Surrogate-model predictions

ML-predicted r2SCAN+rVV10 run on I4/mmm In(101) on P6/mmm NdGa2(10-11) finished: work of interfacial separation = 1.59 J/m^2
ML-predicted r2SCAN+rVV10 run on Pm-3m Ti3InN(100) on Pnnm In4Se3(010) (remark: this method failed a lab check: work of separation) finished: work of interfacial separation = 1.19 J/m^2
ML-predicted r2SCAN+rVV10 run on Sn-terminated Zr2SnC(0001)/Ca(111) interface (remark: this method has passed no lab check, and failed one on pairs that react) finished: work of separation (WoS) = 2.4 J/m^2
ML-predicted r2SCAN+rVV10 run on rhombohedral CuRhO2(10-14) covered by rutile CoF2(100) finished: work of interfacial separation = 1.46 J/m^2